# Approximate values from a learned model for possibly hypothetical materials (not first-principles results)

With ML-r²SCAN+rVV10 with HSE06 band edges, we obtain for the hexagonal BN (0001)/perovskite LaRhO3 (100) interface, coincidence cell 2 a valence band offset E_v(BN) − E_v(LaRhO3) of -1.14 eV.
With ML-r²SCAN+rVV10 with HSE06 band edges, we obtain for the loellingite FeAs2 (010)/cubic CdSe (110) interface a valence band offset E_v(FeAs2) − E_v(CdSe) of 0.45 eV.
Calculations on the trigonal CaZn2P2 (10-11)/tetragonal CuGaSe2 (110) interface with ML-r²SCAN+rVV10 with HSE06 band edges yield a valence band offset E_v(CaZn2P2) − E_v(CuGaSe2) of 0.44 eV.
Calculations on P42/nmc HfO2(001) on P-3m1 HfS2(0001) with ML-r²SCAN+rVV10 with HSE06 band edges yield a valence band offset E_v(HfO2) − E_v(HfS2) of -1.89 eV.
With ML-r²SCAN+rVV10 with HSE06 band edges, we obtain for the TiO2 (101) [I4_1/amd]/tetragonal Pr2O2Te (101) interface (remark: 4f levels left out) a valence band offset E_v(TiO2) − E_v(Pr2O2Te) of -3.45 eV.
Calculations on the tetragonal SrTiN2 (001)/hexagonal Si3N4 (10-10) interface with ML-r²SCAN+rVV10 with HSE06 band edges yield a valence band offset E_v(SrTiN2) − E_v(Si3N4) of 0.78 eV.
Calculations on Pnnm PtO2(100) on P3121 Te(10-10) with ML-r²SCAN+rVV10 with HSE06 band edges yield a valence band offset E_v(PtO2) − E_v(Te) of -1.15 eV.
Calculations on the antifluorite Na2O (111)/scheelite-type CaZnF4 (101) interface with ML-r²SCAN+rVV10 with HSE06 band edges yield a valence band offset E_v(Na2O) − E_v(CaZnF4) of 3.65 eV.